Neural-network predictions.

Q: What does ML-r²SCAN+rVV10 give for the (101) surface of AgZnGaSe3 [C2221]?
A: The VBM depth below vacuum is 5.86 eV.

Task: estimate the ML-DFT (r2SCAN) result for a neutral vacant N site in NiB36N36 [P3m1] (N-rich).
Answer: E_f 5.23 eV

Q: What does ML-HSE06 with spin–orbit coupling give for the interface of AlAs with In0.4375Al0.125Ga0.4375As0.5P0.5, strained to GaAs (001) (remark: this method failed a lab check)?
A: The ΔEv (AlAs relative to In0.4375Al0.125Ga0.4375As0.5P0.5) is -0.35 eV.

Task: estimate the ML-DFT (r2SCAN) result for CsMgSbO4 [Imma].
Answer: predicted VBM–CBM gap 3.01 eV

Task: estimate the ML-DFT (r2SCAN) result for a-Cr22Ga32Cu13P33 (remark: a learned potential made the glass).
Answer: mass density 5.51 g cm⁻³

Q: What does ML-GW (G0W0@r²SCAN) give for LiYMg2H8 [P1]?
A: The predicted VBM–CBM gap is 4.95 eV.

Q: What does ML-DFT (r2SCAN) give for LuCuCdZnTe4 [P1]?
A: The electronic part of the relative permittivity at the r²SCAN level is 8.9.

Task: estimate the ML-DFT (r2SCAN) result for Rb2Zn3O4 (20-1) [C2/c].
Answer: surface energy γ 0.56 J m⁻²

Q: What does ML-r²SCAN+rVV10 give for the Mg(10-10)–PdS2 monolayer interface?
A: The work of adhesion W_adh for rigid separation is 1.87 J m⁻².

Q: What does ML-HSE06 with spin–orbit coupling give for the interface of Zn0.625Mg0.375S0.875Se0.125 with HgZnS (Hg fraction 0.4375), strained to GaAs (001) (remark: this method failed a lab check)?
A: The ΔEv (Zn0.625Mg0.375S0.875Se0.125 relative to Hg0.4375Zn0.5625S) is -0.41 eV.

Task: estimate the ML-r²SCAN with HSE06 band edges result for a Mg dopant on an Y site in Y3InO6 [R-3] (remark: further charges may be stable).
Answer: acceptor ionization energy (0/-) 1.22 eV

Q: What does ML-r²SCAN with HSE06 band edges give for the TiSi2/F-terminated diamond(111) contact (remark: this method failed a lab check)?
A: The ΦBn is 0.72 eV.

Task: estimate the ML-r²SCAN+rVV10 with HSE06 band edges result for the cubic Co(111)/rhombohedral Bi2Se3(0001) contact (remark: this method failed a lab check).
Answer: ΦBn -0.79 eV

Q: What does ML-r²SCAN+rVV10 with HSE06 band edges give for the hexagonal Co(0001)/rhombohedral NiCl2(0001) contact (remark: this method failed a lab check)?
A: The ΦBn is 1.15 eV.

Task: estimate the ML-DFT (r2SCAN) result for Tl2In2NpS4 [C2/m].
Answer: electron effective mass 3.6 m0

Task: estimate the ML-DFT (r2SCAN) result for Na5OsO6 [C2/m].
Answer: ΔEf -1.62 eV per atom

Q: What does ML-r²SCAN+rVV10 with HSE06 band edges give for Pd(111) on top of Sr-terminated SrHfO3(101)?
A: The ΦBn is 3.27 eV.

Task: estimate the ML-r²SCAN+U+rVV10 result for Na3FeCl6 [P4/mbm].
Answer: electron effective mass 35 m0

Q: What does ML-r²SCAN on a learned potential's paths give for Pt_i diffusion in Ni5PtZn2 [P-4m2] (path: the easiest)?
A: The E_mig is 0.60 eV.

Task: estimate the ML-r²SCAN+rVV10 result for melt-quenched amorphous 83.7GeO2–16.3Al2O3 (mol%) (remark: a learned potential made the glass).
Answer: elastic modulus (E) 62 GPa

Q: What does ML-DFT (r2SCAN) give for BaPd3Sn [Imma]?
A: The bulk resistivity at room temperature is 33.4 μΩ cm.

Task: estimate the ML-r²SCAN+rVV10 result for BaAl2ZrO6 [I4/mmm].
Answer: modulus of rigidity (G) 98 GPa

Task: estimate the ML-HSE06 with spin–orbit coupling result for In0.75Al0.1875Ga0.0625As/In0.5Al0.5As0.9375Sb0.0625 on GaSb(001) (remark: this method failed a lab check).
Answer: ΔEv (In0.75Al0.1875Ga0.0625As relative to In0.5Al0.5As0.9375Sb0.0625) 0.02 eV

Task: estimate the ML-DFT (r2SCAN) result for La2Zn2Ga (010) [Cmmm].
Answer: E_vac − EF 3.69 eV

Task: estimate the ML-r²SCAN+rVV10 result for cubic Nb(110) deposited on cubic NaF(100) (remark: this method failed a lab check).
Answer: work of separation per unit area 0.41 J m⁻²

Task: estimate the ML-r²SCAN+rVV10 result for Co(0001) on top of TiN(001) (remark: this method failed a lab check).
Answer: interface separation energy 2.53 J m⁻²

Q: What does an ML model of the study of adsorption in HSE06 (starting from r²SCAN+rVV10's structures) give for Y3CoFeCu4Si6 (001) [P-4m2]?
A: The HSE06 adsorption energy of O is -1.53 eV.

Task: estimate the ML-DFT (r2SCAN) result for Fr2In3AsO2F10 [P21].
Answer: hole eff. mass 10.3 m0

Q: What does ML-DFT (r2SCAN) give for the (010) surface of Ga3Te2Pt6Rh3 [Imm2]?
A: The surface energy γ is 0.58 J m⁻².

Task: estimate the ML-hybrid DFT (HSE06) result for CaNiO3 (21-30) [P63mc] (from the bulk band edges).
Answer: VBM depth below vacuum 7.14 eV

Q: What does ML-DFT (r2SCAN) give for lithium zinc germanate [I-42m]?
A: The static εr is 7.0.

Q: What does ML-hybrid DFT (HSE06) give for Cs2NaP3O9 [P213]?
A: The optical permittivity ε_opt is 2.24.